These calculated values have been blurred a little, so none is exact.

Approximate HSE06 | H_i at the AlAs/GaAs(001) heterointerface (areal density 1.56 × 10¹⁴ cm⁻²) (remark: a nearly equal site gives another shift) | band offset shift (AlAs − GaAs) | -0.1 eV
System: interstitial As (As_i) diffusion in bixbyite In2O3 (Ia-3, q=+3); functional: approximate HSE06; migration barrier for 3D percolation: about 1.90 eV.
According to approximate HSE06, the migration energy barrier E_m parallel to the (1 0 0) plane for interstitial He (He_i) diffusion in monoclinic HfO2 (P2_1/c, q=0) equals about 1.58 eV.
The short answer is that the approximate r²SCAN metastable acceptor level (0/−1) above E_v for a Sc-for-Hf substitution complexed with a F-for-O substitution (Sc_Hf–F_O) in HfO2 (Pca2_1) is 5.39 eV.
Property: monovacancy formation energy; system: W-vacancy-assisted migration of W-site Mo in bcc W (Im-3m); approximate r²SCAN value: about 3.78 eV.
This section concerns a Sn-for-Ga substitution complexed with a F-for-N substitution (Sn_Ga–F_N) in wurtzite GaN, whose lowest calculated energy vs. the NN pair (charge +3, separation 4.54 Å) in approximate r²SCAN is about -0.81 eV.
Approximate HSE06 puts the pair binding energy for E_F at midgap (positive means attraction) for Mg on Zn's site next to interstitial Li in wurtzite ZnO (P63mc) at -0.48 eV.
At the approximate HSE06 level, the pair binding energy for neutral pair from neutral constituents (positive means attraction) for the O interstitial complexed with an Al-for-Si substitution (O_i–Al_Si) in beta-Si3N4 is about 0.4 eV.
Note on H (interstitial) at the boundary between the Si0.5Ge0.5 layer and the underlying Si(001) (areal density 0.84 × 10¹⁴ cm⁻²) (remark: the alloy is an ordered stand-in): E_seg (relative to bulk Si0.5Ge0.5) with approximate r²SCAN is -0.14 eV.
Next is P for Ge in the film (site 6, with 7 Ti, 1 Ge and 1 Si as neighbours) at a contact of amorphous Ti0.50(Si,Ge)0.50 on Si0.5Ge0.5, sample 4, where approximate r²SCAN (VASP, relaxed, k points: 4) puts the electron SBH shift at 0.06 eV.
When the InAs0.4375P0.5625/In0.625Ga0.375As heterojunction on InP(001) is treated with approximate HSE06 + SOC, the conduction band offset ΔE_c (positive if lower in InAs0.4375P0.5625) is -0.01 eV.
